Estimated by a model fitted to DFT

Crystal & Method & Remark & Work of separation [J/m²] \\
\hline
PtSn2(110)/HoMg(110) junction & ML-estimated r2SCAN+rVV10 & - & 2.36 \\
Ta(110)/IrO2(110) junction & ML-estimated r2SCAN+rVV10 & - & 5.13 \\
Im-3m Cs(110) on Pm-3m YAg(111) & ML-estimated r2SCAN+rVV10 & - & 0.76 \\
SrSn(001)/BaCO3(001) junction & ML-estimated r2SCAN+rVV10 & this method failed a lab check: work of separation & 0.79 \\